All results below come from a machine-learned surrogate that estimates what the named method would give; none is a calculation or measurement. Some random noise has been added.

For the neutral binding energy (referenced to the two isolated neutral defects, positive if pairing is favoured) of a single Pd interstitial paired with one Bi atom in place of a host C atom at nearest-neighbour distance in 4H-SiC, estimated HSE06 yields about 1.55 eV.
Estimated r2SCAN relaxed work of separation (impurity left on the energetically preferred surface) for the TiN(001)-on-fluorite-type NiSi2(110) interface carrying 2.4 atoms of F per square nanometre (remark: not checked against measurements): 0.2 J/m².
This section concerns the Ir(111)/Ti-ended Ti5Si3(10-11) (Mn5Si3 structure) stack with H impurities at 1.1e15 cm⁻² between the layers (remark: not checked against measurements), whose impurity-modified work of separation in estimated r2SCAN is about 3.1 J/m2.
Method: estimated HSE06; property: neutral-state binding energy; structure: substitutional Sn on the Si site adjacent to Cd occupying one Ge site in SiGe; value: about 0.7 eV.
For the Cu-on-Ge substitution as a nearest neighbour of Cr substituting for Ge in SiGe, the pair binding energy (neutral charge states, negative if unbound) expected from estimated HSE06 is 0.7 eV.
System: Ni at an interstitial site directly beside an interstitial Hf atom in Ga2O3; functional: estimated HSE06; association energy (energy released on pairing, with all species neutral): -0.3 eV.
With estimated HSE06, the binding energy (drop in energy from two distant neutral defects to one neutral pair) for the first-neighbour pair formed by the Ti adatom and P occupying one W site in monolayer WS2 is 4.4 eV.
Result for Al at a site normally held by Si where Mo3Ge meets Si(110) (remark: an idealized interface), estimated r2SCAN level, best-site segregation energy: about -1.2 eV.
Note that the estimated r2SCAN relaxed separation work (lower of the values for leaving the impurity on the film or on the substrate) for the Ag(111)/ruthenium diboride-type OsB2(210) boundary decorated with B at a dose of 2.5e14 cm^-2 (remark: not checked against measurements) is about 1.72 J/m².
Estimated r2SCAN | a layer of Bi(0001) on a substrate of V-ended V2AlC(0001) (211 MAX structure) with B impurities at 9.6e14 cm⁻² sandwiched between them (remark: not checked against measurements) | work of separation after relaxation | 1.1 J/m²
With exchange and correlation described by estimated r2SCAN, the segregation energy (minimum dopant energy over interface sites minus its energy within the semiconductor) for the Se-on-Si substitution at the SiGe(001) face beneath a layer of V2Ga5 (remark: an idealized interface) is -1.8 eV.
Note that the estimated r2SCAN+rVV10 work of separation (relaxed separated slabs minus the joined interface, per unit area, with the impurity on its preferred side) for an interface holding 3.4 F atoms per square nanometre between Pd(001) and cubic perovskite-type SrMoO3(110) (remark: this method has passed no lab check, and failed one on pairs that react) is 0.9 J/m2.
Going by estimated HSE06, the binding energy for the nearest-neighbour pair of substitutional Mn on the Hf site and substitutional F on the O site in Hf0.5Zr0.5O2 in hafnia's polar orthorhombic form, with Hf and Zr in alternate (001) planes (remark: all defects neutral) should be 4.7 eV.
With exchange and correlation described by estimated r2SCAN, the work of adhesion (energy per area to part the interface into relaxed surfaces, leaving the impurity where the energy is lower) for W-ended WC(0001) (tungsten carbide structure) coated with Ag(001), with a sheet density of 6.8e14 C atoms per cm² at the boundary (remark: not checked against measurements) is 1.51 J/m².
For reference, the estimated r2SCAN segregation energy per atom (most stable interface position minus a position inside the semiconductor) for interstitial W at the interface between amorphous Zn0.7Zr0.3O1.3 and Si(001) (remark: an idealized interface; a learned potential made the glass) is 0.0 eV.
If you need the interface segregation energy for the Cl_i defect at the interface between Pd (fcc) and Si(001) (remark: an idealized interface), estimated r2SCAN gives about -1.8 eV.
For Y on Si(111) with a single Sc interstitial at the interface (remark: an idealized interface), estimated r2SCAN gives the bulk-to-interface transfer energy (dopant energy at the best interface site minus that in the semiconductor) as -0.5 eV.
The estimated r2SCAN+rVV10 value of the work of separation after relaxation for Be(0001) on aluminium diboride-type YB2(10-11) with 2.5 atoms of N per square nanometre between them (remark: this method has passed no lab check, and failed one on pairs that react) is about 2.64 J/m2.
